About these data: all values are estimated by a machine-learned model of the named method and are neither calculated nor measured. Some random noise has been added.

The relaxed work of separation (impurity left on the energetically preferred surface) that ML-predicted r2SCAN assigns to the Zr(0001)/Hf-ended aluminium diboride-type HfB2(0001) interface with H at a coverage of 1.14 ML (remark: not checked against measurements) is 2.5 J/m².
We report the ML-predicted r2SCAN bulk-to-interface transfer energy (dopant energy at the best interface site minus that in the semiconductor) for an interface between Er (hcp) and SiGe(001) containing an interstitial F atom (remark: an idealized interface) as about -4.4 eV.
ML-predicted r2SCAN predicts the relaxed adhesion energy (work per area to split the interface, minimized over which surface keeps the impurity) for the interface between Pb(111) and V-ended 211 MAX-type V2AlC(0001) containing a sheet density of 1.2e15 S atoms per cm² (remark: not checked against measurements) to be about 0.2 J/m2.
If ML-predicted r2SCAN is used for a single Ni interstitial at the buried interface of LaZn-covered Si(001) (remark: an idealized interface), the resulting dopant segregation energy (positive if the dopant prefers the semiconductor interior to every interface site) is about -1.7 eV.
Our ML-predicted HSE06 estimate of the binding energy (neutral pair relative to its separate neutral parts, positive if bound) for substitutional N on the Ge site as a nearest neighbour of the Cu interstitial in Ge is about 1.72 eV.
Within ML-predicted HSE06, the interstitial trapping energy for an extra Cu atom between lattice sites bound to the Sn4V complex in germanium (remark: all defects neutral) comes to 1.8 eV.
ML-predicted HSE06 predicts the binding energy (drop in energy from two distant neutral defects to one neutral pair) for substitutional Ta on the Si site next to Ta occupying one Ge site in SiGe, ordered as zinc blende (the real alloy is random) to be 2.2 eV.
For the bulk-to-interface transfer energy (dopant energy at the best interface site minus that in the semiconductor) for one Hf atom in an interstitial position located at the SiGe(110)/W boundary (remark: an idealized interface), the ML-predicted r2SCAN value is -3.1 eV.
The ML-predicted r2SCAN+rVV10 data give the relaxed separation energy per unit area for a film of Cu(001) on calcite-type MgCO3(10-14) with an amount of F equivalent to 0.62 ML at the interface (remark: this method failed a lab check: a work of adhesion's change between two substrates) as 0.6 J/m².
Using ML-predicted r2SCAN+rVV10, we find that the relaxed separation energy per unit area for In(101) deposited over 7.9e14 atoms/cm² of P on HfO2(100) (polar orthorhombic hafnia structure) (remark: this method failed a lab check: a work of adhesion's change between two substrates) is 0.6 J/m2.
The entry for a single C interstitial at the interface of Pt on Si(111) (remark: an idealized interface) records the ML-predicted r2SCAN interface segregation energy as -3.5 eV.
